1. O<sub>4</sub>RhV [C2/c]: ML-r²SCAN+U conduction-band density-of-states effective mass 3.0 m_0
2. Na<sub>4</sub>O<sub>4</sub>Sn [P-1], Ni<sub>Sn</sub> defect, in the growth regime where the defect forms most readily: ML-r²SCAN with HSE06 band edges (remark: further charges may be stable) formation energy in the +1 charge state with the Fermi level at the valence band maximum -0.64 eV
3. Mg<sub>2</sub>NiSc<sub>2</sub> [I4/mmm]: ML-r2SCAN Poisson's ratio σ 0.263
4. Sr5Sc4Cr3GaCu5 [Pmm2]: ML-r2SCAN ε″ (interband, 0.5 eV) 52
5. Pd<sub>7</sub>Zn<sub>3</sub> [C2/m]: ML-r2SCAN quasi-static Q<sub>LSPR</sub> (−ε<sub>1</sub>/ε<sub>2</sub>) at 633 nm 0.38
6. AsO<sub>3</sub>Zn [R-3c]: ML-r²SCAN+U hole effective mass in the ab plane 1.75 m_0
7. PtSiTl [P2/m]: ML-r2SCAN C<sub>66</sub> 23.5 GPa
8. BaCu<sub>2</sub>Sn<sub>2</sub> [Cmc2<sub>1</sub>]: ML-r²SCAN+rVV10 ε<sub>2</sub> at 633 nm 16.4
9. Hf3VS8 [R-3m]: ML-r²SCAN+rVV10 relative change in magnetic moment per unit volumetric strain, (dM/M)/(dV/V) 0.28
10. MnNiS<sub>4</sub>V [Imm2]: ML-r²SCAN+rVV10 average acoustic velocity 3.43 km/s
11. CeLaO2Te [I4mm]: ML-r2SCAN energy separation to the next conduction band of the same spin 0.12 eV
12. Al<sub>2</sub>CuNb [I4/mmm]: ML-r2SCAN reflectance (λ = 450 nm) 48.6 %
13. AgAlSeTe<sub>2</sub>Zr [Cmcm]: ML-r²SCAN+rVV10 ε″ (interband, 3 eV) 9.7
14. Mg<sub>4</sub>Pd<sub>2</sub>Se [Fd-3m]: ML-r2SCAN ε″ (interband, 0.5 eV) 60
15. AlTa<sub>2</sub> [P4<sub>2</sub>/mnm]: ML-r2SCAN θ<sub>D</sub> (from mean phonon frequency) 365 K
16. Ag<sub>2</sub>Cl<sub>8</sub>PbPu [P-1]: ML-r²SCAN+U magnetization 0.135 T
17. Be17ZnCr2Cu4Pt2 [I-43m]: ML-r2SCAN ε″ (interband, 2 eV) 21.6
18. Co<sub>2</sub>Ir<sub>4</sub>Pd<sub>4</sub>Sc [P4<sub>2</sub>/nmc]: ML-r2SCAN solar absorptance at zero transmittance 29.2 %
19. Ca<sub>3</sub>Ga<sub>3</sub>Zn<sub>8</sub> [Immm]: ML-r2SCAN solar absorptance at zero transmittance 27.8 %
20. C<sub>16</sub>H<sub>9</sub>NO<sub>2</sub>S [P-1]: ML-HSE06 clamped-ion polarisability 30.1 Å³ per formula unit
21. Cu<sub>2</sub>Ga<sub>2</sub>S<sub>3</sub>Se [C2], Ga<sub>Cu</sub> defect, in the growth regime where the defect forms most readily: ML-r²SCAN with HSE06 band edges (remark: further charges may be stable) formation energy in the +2 charge state with the Fermi level at the valence band maximum -0.57 eV
22. C<sub>14</sub>H<sub>34</sub>N<sub>4</sub>O<sub>4</sub> [P-1]: ML-r2SCAN r2SCAN E<sub>g</sub> w/o SOC 5.84 eV
23. ClFeO<sub>3</sub>Sr<sub>2</sub> [P4/nmm]: ML-r²SCAN+U F<sub>vib</sub>(298 K) 10 meV per atom
24. AuIr<sub>8</sub>Y<sub>3</sub> [C2/m]: ML-r2SCAN (remark: probably metallic, and in good metals electrons carry most of the heat) glass limit of κ<sub>lat</sub> 0.755 W/mK